These calculated values have been blurred a little, so none is exact.

With approximate DFT (r2SCAN), the pairing energy for Ca_Al^• + F_O^• -> (Ca_Al-F_O)^•• (isolated defects minus complex) for Ca on Al's site next to F on O's site in alpha-Al2O3 (R-3c) is 0.61 eV.
Within the approximate hybrid DFT (HSE06) approximation, the pairing energy for neutral defects (isolated defects minus complex) for a nitrogen substitutional on sulfur neighboring a nitrogen substitutional on sulfur in 2H-tungsten disulphide takes the value 0.06 eV.
With exchange and correlation described by approximate DFT (r2SCAN), the E(dopant in In0.5Al0.5As) − E(dopant in In0.5Ga0.5As) for Cl as an interstitial at the interface of In0.5Al0.5As on In0.5Ga0.5As(001) (1.44×10¹⁴ per cm²) is about 0.0 eV.
In this work, the pairing energy for neutral defects (isolated defects minus complex) for a hafnium substitutional on indium neighboring gallium on the zinc site in IGZO (P2/m, an ordered alloy) at the approximate hybrid DFT (HSE06) level is -0.3 eV.
Approximate DFT (r2SCAN) puts the site energy when replacing a host atom in the third silicon atomic layer, with the main interface site taken as zero for thallium occupying the silicon site at the interface of GaP grown on (001)-oriented silicon (1.69×10¹⁴ per cm²) at 0.5 eV.
Based on approximate DFT (r2SCAN), the highest saddle-point energy for solute jumps for vacancy-assisted diffusion of substitutional zinc on lanthanum sites in hexagonal lanthanum(III) oxide (4- charge state) (remark: The guest and the vacancy have formal charges of one sign, so they may repel, and be kept together only by the definition) is estimated at about 0.86 eV.
The valence band offset ΔEv (positive if lower in GaSb) that approximate r2SCAN+rVV10 with HSE06 band edges assigns to P63mc KSnAs(10-10) on F-43m GaSb(110) is 0.00 eV.
For reference, the approximate HSE06 + SOC change in electron Schottky barrier height for C in a void of the film (site 3, with 3 Ti, 3 Ge and 1 Si as neighbours) at a contact of amorphous Ti0.50(Si,Ge)0.50 on Si0.5Ge0.5, sample 3 is 0.07 eV.
Q: What is the approximate hybrid DFT (HSE06) migration barrier in the (0 0 1) plane for Fe migration by the interstitial mechanism in YOF (R-3m, rhombohedral, charge +1, unpaired electrons: 3)? A: about 2.97 eV.
Question: For the Au impurity in Mo at T = 750 K, what is the GB segregation free energy in approximate DFT (r2SCAN)? Answer: -1.35 eV.
